# ML estimates for real and hypothetical materials

[ML-r2SCAN] Nb4WGe3 in I4/mcm: elastic constant (C33) = 368 GPa
[ML-r2SCAN] Cd2OS in Pnma: distance to the next conduction band = 1.98 eV
[ML-r2SCAN] Ti20Sn7As4Pb in I4/mmm: mean interband ε2 from 800 to 2500 nm = 35.6
[ML-r2SCAN] LaPdAs in I4_1md: interband ε2 (0.75 eV) = 5.4
[ML-r2SCAN] NiAl2Ga5 in Cm: Debye temperature = 317 K
[ML-r2SCAN+U] Mg3V5Cr3As6O26F8 in P2: hole density of states mass = 10.0 m_e
[ML-r2SCAN] Ba2B4Ir15Pd2 in Fm-3m: absorption of a small sphere in water (400 to 700 nm) = 13.8 μm²/μm³
[ML-r2SCAN] BaPtHg2Ge in I4mm: unscreened plasma energy of free electrons = 4.42 eV
[ML-r2SCAN] KSnIO6 in P6_322: vibrational free energy (200 K) = 57.1 meV/atom
[ML-r2SCAN] AgScGa3 in C2/m: interband ε2 (1.25 eV) = 41.1
[ML-r2SCAN] SrCaSn4Pd in Pmm2: width of hyperbolic range = 0.000 eV
[ML-r2SCAN+U] RaSrMn2O6 in P6_3/mmc, at 300 K: isochoric heat capacity = 2.55 MJ/(m³ K)